Surrogate-model predictions

At the ML-predicted r2SCAN+rVV10 level, P63/mcm Zr5Al3C(10-10) on I4/mmm K2HgO2(001) (remark: this method failed a lab check: work of separation) shows a work of separation W$_{sep}$ of 0.46 J m-2. According to ML-predicted r2SCAN+rVV10, a Ni(111)/AuZn(111) stack has a work of separation W$_{sep}$ of 3.06 J m-2. According to ML-predicted r2SCAN+rVV10, a PdHg(110)/ThSe$_2$(100) stack (remark: this method failed a lab check: work of separation) has a work of separation W$_{sep}$ of 0.8 J m-2. According to ML-predicted r2SCAN+rVV10, an InAs(110)/CdZnTe$_2$(100) [zincblende (110)] stack has a work of separation W$_{sep}$ of 1.02 J m-2. According to ML-predicted r2SCAN+rVV10, P-3m1 CaCd2As2(10-11) on R-3m B(11-20) has a work of separation W$_{sep}$ of 1.55 J m-2. According to ML-predicted r2SCAN+rVV10, a Cu(111)/LiO(10-12) stack (remark: this method failed a lab check: work of separation) has a work of separation W$_{sep}$ of 1.52 J m-2. At the ML-predicted r2SCAN+rVV10 level, a Zr$_3$Te(110)/SrPd$_2$(110) stack shows a work of separation W$_{sep}$ of 3.6 J m-2. At the ML-predicted r2SCAN+rVV10 level, a Li(110)/AlSb(110) stack (remark: this method failed a lab check: work of separation) shows a work of separation W$_{sep}$ of 1.33 J m-2. According to ML-predicted r2SCAN+rVV10, a Ce(111) coating on W5Si3-type Mo$_5$Si$_3$(101) (remark: this method has passed no lab check, and failed one on pairs that react) has a work of separation W$_{sep}$ of 3.41 J m-2. According to ML-predicted r2SCAN+rVV10, a Bi$_4$Te$_3$(10-14)/Na$_2$S(111) stack has a work of separation W$_{sep}$ of 0.3 J m-2. According to ML-predicted r2SCAN+rVV10, a Ca(001) coating on Si-terminated A15-type Mo$_3$Si(110) (remark: this method has passed no lab check, and failed one on pairs that react) has a work of separation W$_{sep}$ of 2.18 J m-2. At the ML-predicted r2SCAN+rVV10 level, a Cr(110) coating on MnP-type PtSi(011) (remark: this method has passed no lab check, and failed one on pairs that react) shows a work of separation W$_{sep}$ of 3.21 J m-2. According to ML-predicted r2SCAN+rVV10, a ScAs(100)/Tc(0001) stack has a work of separation W$_{sep}$ of 2.69 J m-2. At the ML-predicted r2SCAN+rVV10 level, P4/nmm HfSiS(001) on R-3m Th3N4(0001) (remark: this method failed a lab check: work of separation) shows a work of separation W$_{sep}$ of 0.71 J m-2. At the ML-predicted r2SCAN+rVV10 level, a cubic ZrO$_2$(110)/ferroelectric orthorhombic HfO$_2$(110) stack shows a work of separation W$_{sep}$ of 3.76 J m-2. According to ML-predicted r2SCAN+rVV10, a Bi$_2$O$_2$Te(103)/Bi$_2$O$_2$Se(103) stack has a work of separation W$_{sep}$ of 1.28 J m-2.